# Properties predicted by machine learning for possibly hypothetical materials

When Ba<sub>2</sub>Ti<sub>2</sub>Bi<sub>2</sub>Ga (space group C2/m, no. 12) is calculated with ML-r2SCAN+rVV10, the real permittivity ε′ at 633 nm is 8.6.
We ran ML-r2SCAN on GdCo2Ni2Ir (space group P3m1) and found that its real permittivity ε′ at 633 nm is -3.7.
We ran ML-r2SCAN on ScGeSb (space group P4/nmm, no. 129) and found that its real permittivity ε′ at 633 nm is 0.9.
When Zr<sub>6</sub>TiNb<sub>2</sub>Cu<sub>6</sub>Ru<sub>15</sub> (space group P4/mbm, no. 127) is calculated with ML-r2SCAN, the real permittivity ε′ at 633 nm is 8.1.
We ran ML-r2SCAN on NbNi<sub>2</sub>Au (space group Fm-3m, no. 225) and found that its real permittivity ε′ at 633 nm is 13.0.
When Hf<sub>5</sub>Zr<sub>3</sub>Sc<sub>2</sub>Rh<sub>5</sub> (space group P2/c, no. 13) is calculated with ML-r2SCAN, the real permittivity ε′ at 633 nm is 0.3.
We ran ML-r2SCAN on Mg<sub>2</sub>Sr<sub>7</sub> (space group P-31m, no. 162) and found that its real permittivity ε′ at 633 nm is -7.7.
When Cu<sub>10</sub>Si<sub>2</sub>Ni<sub>3</sub>Se<sub>20</sub> (space group Imma, no. 74) is calculated with ML-r2SCAN, the real permittivity ε′ at 633 nm is 0.0.
We ran ML-r2SCAN on EuScSe3 (space group Pnma) and found that its real permittivity ε′ at 633 nm is 6.4.
We ran ML-r2SCAN on VCoRuIr (space group Pmmm, no. 47) and found that its real permittivity ε′ at 633 nm is -5.7.
When W<sub>4</sub>Mo<sub>3</sub> (space group I4/mmm, no. 139) is calculated with ML-r2SCAN, the real permittivity ε′ at 633 nm is 5.1.
When Sc<sub>2</sub>NbGaO (space group P-31m, no. 162) is calculated with ML-r2SCAN, the real permittivity ε′ at 633 nm is 3.7.
We ran ML-r2SCAN on Si<sub>2</sub>IrGe<sub>3</sub> (space group R-3m, no. 166) and found that its real permittivity ε′ at 633 nm is 6.8.
When VPt<sub>2</sub>Pd (space group R-3m, no. 166) is calculated with ML-r2SCAN, the real permittivity ε′ at 633 nm is -7.7.
When BaInP (space group Pnma) is calculated with ML-r2SCAN+rVV10, the real permittivity ε′ at 633 nm is 13.2.
We ran ML-r2SCAN on MoVN (space group Pnma, no. 62) and found that its real permittivity ε′ at 633 nm is 2.4.
We ran ML-r2SCAN on Ba<sub>3</sub>Zr<sub>10</sub>Sc<sub>2</sub>Ir<sub>5</sub> (space group P4mm, no. 99) and found that its real permittivity ε′ at 633 nm is -0.4.
We ran ML-r2SCAN on YNi<sub>4</sub>Pt<sub>7</sub>Rh<sub>7</sub> (space group P-1, no. 2) and found that its real permittivity ε′ at 633 nm is -18.0.
We ran ML-r2SCAN on NiAu6Zn2 (space group C2/m) and found that its real permittivity ε′ at 633 nm is -13.8.
We ran ML-r2SCAN on La<sub>2</sub>IrCuSb<sub>2</sub>O<sub>2</sub> (space group P-4m2, no. 115) and found that its real permittivity ε′ at 633 nm is 7.0.
When Zr<sub>12</sub>IrSn<sub>3</sub> (space group Pmmm, no. 47) is calculated with ML-r2SCAN, the real permittivity ε′ at 633 nm is -6.1.
We ran ML-r2SCAN on Mg<sub>2</sub>ZnGa (space group Fm-3m, no. 225) and found that its real permittivity ε′ at 633 nm is -26.9.
We ran ML-r2SCAN on Rh2V3Mo3 (space group Immm) and found that its real permittivity ε′ at 633 nm is -6.3.
We ran ML-r2SCAN on Mg<sub>3</sub>RhIr<sub>4</sub> (space group P4/mmm, no. 123) and found that its real permittivity ε′ at 633 nm is -13.1.
We ran ML-r2SCAN on Mg<sub>8</sub>NiGe<sub>2</sub> (space group C2/m, no. 12) and found that its real permittivity ε′ at 633 nm is 1.3.
When Hf<sub>3</sub>Ir<sub>4</sub>Al (space group Pmma, no. 51) is calculated with ML-r2SCAN, the real permittivity ε′ at 633 nm is 3.5.
We ran ML-r2SCAN on TiNi<sub>6</sub>Zn<sub>5</sub> (space group Cmmm, no. 65) and found that its real permittivity ε′ at 633 nm is -3.6.
When Y2Ir3PdGe4 (space group I-4m2) is calculated with ML-r2SCAN, the real permittivity ε′ at 633 nm is -4.8.
When C<sub>3</sub>P (space group Cmcm, no. 63) is calculated with ML-r2SCAN, the real permittivity ε′ at 633 nm is 4.4.
We ran ML-r2SCAN on MgZn3Ni10Rh5Au2 (space group I4/m) and found that its real permittivity ε′ at 633 nm is -10.8.
We ran ML-r2SCAN on ZrIr<sub>2</sub>In (space group Pmmn, no. 59) and found that its real permittivity ε′ at 633 nm is 5.9.
We ran ML-r2SCAN on TaNb14Rh (space group P6/mmm) and found that its real permittivity ε′ at 633 nm is -8.5.